Neural-network predictions for materials that may not exist:

Compound; Space group; Method; Real part of the dielectric function at 633 nm
Ir4NiIn5; P4/mmm; ML-r2SCAN; -1.3
Ag3CrS7Si6; P4/mmm; ML-r2SCAN; 8.3
La3ZrSc3Al3Ni4Ru; Pmn21; ML-r2SCAN; 1.4
Bi2Cs2TiZr; P312; ML-r2SCAN+rVV10; 6.8
Au2HgInLa; I-4m2; ML-r2SCAN; -6.0
Al3Mg2N; R-3m; ML-r2SCAN; -13.8
BGa2Zn; Cmcm; ML-r2SCAN; -10.8
CuScZnZr; F-43m; ML-r2SCAN; -0.8
CaPt2Sr2; Immm; ML-r2SCAN; -1.6
Cu7Ga5Sr; Imm2; ML-r2SCAN; -12.9
OTiZn3; Pm-3m; ML-r2SCAN; 1.3
Y2Mg; Cmcm; ML-r2SCAN; -1.5